compound, symmetry, method, Abbe number
Ra2PoBr2, P-3m1, ML-r²SCAN+rVV10 shifted to the HSE06 gap, 10.6
Rb2NaAl3H12, #166, ML-r²SCAN shifted to the HSE06 gap, 27.6
BaNiO3, #194, ML-r²SCAN+U shifted to the HSE06 gap, 12.7
H15C15Se2SF3, #2, ML-r²SCAN+rVV10 shifted to the HSE06 gap, 12.0
CsKAl2Cl8, #148, ML-r²SCAN+rVV10 shifted to the HSE06 gap, 53.3
Rb4Li7I4N7Cl, P212121, ML-r²SCAN+rVV10 shifted to the HSE06 gap, 14.2
Fr3ScF6, #14, ML-r²SCAN shifted to the HSE06 gap, 78
KAs2P2RhO12, #14, ML-r²SCAN+U shifted to the HSE06 gap, 38.5
Bi(O2)(SO4), #62, ML-r²SCAN shifted to the HSE06 gap, 8.1
LiCrHP2O7, #13, ML-r²SCAN+U shifted to the HSE06 gap, 69
C10H14Cl2CoB2O2, #2, ML-r²SCAN+rVV10 shifted to the HSE06 gap, 34.7
Na4P2S6, #12, ML-r²SCAN shifted to the HSE06 gap, 21.0
Sr3ZnCu8S2O14, #15, ML-r²SCAN shifted to the HSE06 gap, 11.9
KYBaF6, #88, ML-r²SCAN shifted to the HSE06 gap, 97
KAgThSe3, #63, ML-r²SCAN+rVV10 shifted to the HSE06 gap, 9.6
KHo4Tl3Hg4Br24, #164, ML-r²SCAN+rVV10 shifted to the HSE06 gap, 17.3
SrMgS2, Cmcm, ML-r²SCAN+rVV10 shifted to the HSE06 gap, 22.0
Ba2PdF8, #12, ML-r²SCAN shifted to the HSE06 gap, 36.2
Te2(SO4)3, #148, ML-r²SCAN shifted to the HSE06 gap, 29.4
K3Na3CdBr8, R-3m, ML-r²SCAN+rVV10 shifted to the HSE06 gap, 32.9
KSr2AtO6, #148, ML-r²SCAN shifted to the HSE06 gap, 20.1
CaMgTiO4, #62, ML-r²SCAN shifted to the HSE06 gap, 36.9
Cu3Mo2O8(OH)2, #2, ML-r²SCAN shifted to the HSE06 gap, 27.0
C15H13IBr4O, #2, ML-r²SCAN+rVV10 shifted to the HSE06 gap, 18.9